Na2RhO2(VO4) (space group C2/c) / ML-r2SCAN / stiffness coefficient c66: 22.4 GPa